Estimated by a model fitted to DFT

* DyH2(111) [Fm-3m]/CoSi(110) [P2_13]: estimated r2SCAN+rVV10 interfacial work of separation 2.12 J/m2
* TiSi2(111) [Fddd]/Ni3Si(110) [Pm-3m]: estimated r2SCAN+rVV10 interfacial work of separation 4.48 J/m2
* BaCu2O2(100) [I4_1/amd]/MgPSe3(0001) [R-3]: estimated r2SCAN+rVV10 interfacial work of separation 0.6 J/m2
* ScAuSn(100) [F-43m]/BaHCl(001) [P4/nmm]: estimated r2SCAN+rVV10 interfacial work of separation 0.69 J/m2
* NbAs(101) [I4_1md]/Cd(0001) [P6_3/mmc]: estimated r2SCAN+rVV10 interfacial work of separation 1.44 J/m2
* Zr3O(11-23) [R-3c]/WC(11-20) [P-6m2]: estimated r2SCAN+rVV10 interfacial work of separation 4.63 J/m2
* Os(0001) on Ta-ended TaB2(0001) (aluminium diboride structure): estimated r2SCAN+rVV10 (remark: this method has passed no lab check, and failed one on pairs that react) interfacial work of separation 6.15 J/m2
* Ca(001) on ZrO2(100) (polar orthorhombic hafnia structure): estimated r2SCAN+rVV10 (remark: this method failed a lab check: a work of adhesion's change between two substrates) interfacial work of separation 1.51 J/m2
* WC(10-10) [P-6m2]/TiGe2(111) [Fddd]: estimated r2SCAN+rVV10 interfacial work of separation 2.58 J/m2
* NbTe2(20-1) [C2/m]/TiSi(001) [Pnma]: estimated r2SCAN+rVV10 interfacial work of separation 1.35 J/m2
* YNiBi(110) [F-43m]/HgCdTe2(112) [P-4m2] [zincblende (110)]: estimated r2SCAN+rVV10 interfacial work of separation 1.53 J/m2
* La(0001) [P6_3/mmc]/Cu3Sn(100) [Pmmn]: estimated r2SCAN+rVV10 interfacial work of separation 2.34 J/m2
* Na(100) [Im-3m]/TaN(10-11) [P-6m2]: estimated r2SCAN+rVV10 interfacial work of separation 1.2 J/m2
* ZrIr3(110) [Pm-3m]/Ti3AlN(110) [Pm-3m]: estimated r2SCAN+rVV10 interfacial work of separation 7.23 J/m2
* ScSb(100) [Fm-3m]/Si3Ge(110) [P-4m2] [diamond structure (100)]: estimated r2SCAN+rVV10 (remark: this method failed a lab check: work of separation) interfacial work of separation 1.09 J/m2
* Fd-3m HfW2(100) on C2/c BiO2(100): estimated r2SCAN+rVV10 (remark: this method failed a lab check: work of separation) interfacial work of separation 6.58 J/m2
* Al(100) [Fm-3m]/Nb5N6(10-10) [P6_3/mcm]: estimated r2SCAN+rVV10 interfacial work of separation 2.96 J/m2
* Mo5Ge3(110) [I4/mcm]/MoO2(010) [P2_1/c]: estimated r2SCAN+rVV10 interfacial work of separation 2.25 J/m2
* ScGe2(010) [Cmcm]/CaZnF4(001) [I4_1/a]: estimated r2SCAN+rVV10 (remark: this method failed a lab check: work of separation) interfacial work of separation 1.39 J/m2
* Hf2S(0001) [P6_3/mmc]/Nb2B3(111) [Cmcm]: estimated r2SCAN+rVV10 interfacial work of separation 4.05 J/m2
* Mo3Si(110) [Pm-3n]/PrH2(110) [Fm-3m]: estimated r2SCAN+rVV10 interfacial work of separation 2.8 J/m2
* Al(111) [Fm-3m]/RbLaS2(10-14) [R-3m]: estimated r2SCAN+rVV10 (remark: this method failed a lab check: work of separation) interfacial work of separation 0.56 J/m2
* Be(0001)/Zr-terminated ZrB2(0001) (aluminium diboride structure): estimated r2SCAN+rVV10 (remark: this method has passed no lab check, and failed one on pairs that react) interfacial work of separation 3.95 J/m2
* Cu(111) [Fm-3m]/AgScO2(11-20) [R-3m]: estimated r2SCAN+rVV10 (remark: this method failed a lab check: work of separation) interfacial work of separation 1.27 J/m2